Surrogate-model predictions

Fm-3m LaTe(100) on I4/mcm Ta2B(101) by surrogate r²SCAN+rVV10 => interfacial work of separation 2.17 J/m2
Pt(111) on ZnTiO3(0001) (ilmenite structure) by surrogate r²SCAN+rVV10 (remark: this method failed a lab check: a work of adhesion's change between two substrates) => interfacial work of separation 1.18 J/m2
antifluorite potassium sulfide (111) with a hcp osmium(10-10) overlayer by surrogate r²SCAN+rVV10 (remark: this method failed a lab check: work of separation) => interfacial work of separation 0.94 J/m2
fcc rhodium(111) with a cubic MgAu(110) overlayer by surrogate r²SCAN+rVV10 => interfacial work of separation 3.13 J/m2
tetragonal tin(IV) fluoride (001) with a monoclinic Ni3Sn4(001) overlayer by surrogate r²SCAN+rVV10 (remark: this method failed a lab check: work of separation) => interfacial work of separation 0.48 J/m2
tetragonal K2MgH4(001) with a bcc tungsten(100) overlayer by surrogate r²SCAN+rVV10 (remark: this method failed a lab check: work of separation) => interfacial work of separation 0.81 J/m2
fcc copper(110) with a cubic cobalt disilicide (111) overlayer by surrogate r²SCAN+rVV10 => interfacial work of separation 3.1 J/m2
rhombohedral nickel(II) sulfide (11-20) with a tetragonal zirconium dihydride (101) overlayer by surrogate r²SCAN+rVV10 => interfacial work of separation 2.11 J/m2
hexagonal hafnium diboride (10-11) with an orthorhombic zirconium monosilicide (111) overlayer by surrogate r²SCAN+rVV10 => interfacial work of separation 3.35 J/m2
PbFCl-type barium hydride bromide (001) with an α-V3S(100) overlayer by surrogate r²SCAN+rVV10 (remark: this method failed a lab check: work of separation) => interfacial work of separation 0.94 J/m2
hexagonal beryllium(0001) with a hexagonal thulium(0001) overlayer by surrogate r²SCAN+rVV10 => interfacial work of separation 3.23 J/m2
F-43m ErAuSn(110) on P42/mnm MgF2(110) by surrogate r²SCAN+rVV10 => interfacial work of separation 1.16 J/m2
X1-La2SiO5(100) with a hafnium oxide (010) (Pbca) overlayer by surrogate r²SCAN+rVV10 => interfacial work of separation 1.87 J/m2
cubic Ni3Ge(100) with a monoclinic Ir4Si5(001) overlayer by surrogate r²SCAN+rVV10 => interfacial work of separation 4.94 J/m2
P4/mbm V3B2(100) on F-43m LiZnP(110) by surrogate r²SCAN+rVV10 (remark: this method failed a lab check: work of separation) => interfacial work of separation 2.73 J/m2
B-terminated niobium diboride (0001)/palladium(111) interface by surrogate r²SCAN+rVV10 (remark: this method has passed no lab check, and failed one on pairs that react) => interfacial work of separation 4.22 J/m2
orthorhombic potassium triselenide (110) with a fcc platinum(100) overlayer by surrogate r²SCAN+rVV10 (remark: this method failed a lab check: work of separation) => interfacial work of separation 1.81 J/m2
cubic strontium fluoride (110) with a hexagonal palladium monotelluride (10-10) overlayer by surrogate r²SCAN+rVV10 (remark: this method failed a lab check: work of separation) => interfacial work of separation 0.34 J/m2
Cmcm InVO4(010) on P-3m1 Mg3Sb2(10-11) by surrogate r²SCAN+rVV10 => interfacial work of separation 0.92 J/m2
tin monoxide (001)/Cu3Au(111) interface by surrogate r²SCAN+rVV10 (remark: this method failed a lab check: a work of adhesion's change between two substrates) => interfacial work of separation 1.21 J/m2
tetragonal iron palladium (101) with a hexagonal cobalt(0001) overlayer by surrogate r²SCAN+rVV10 => interfacial work of separation 3.86 J/m2
tetragonal Cu2CdSiTe4(001) with an orthorhombic Cs2P3(111) overlayer by surrogate r²SCAN+rVV10 => interfacial work of separation 0.42 J/m2
tetragonal chromium dioxide (100) with a monoclinic tantalum ditelluride (20-1) overlayer by surrogate r²SCAN+rVV10 => interfacial work of separation 0.66 J/m2
I4/mcm Pt3Ge(101) on P63mc ZnO(0001)B by surrogate r²SCAN+rVV10 (remark: this method failed a lab check: work of separation) => interfacial work of separation 1.85 J/m2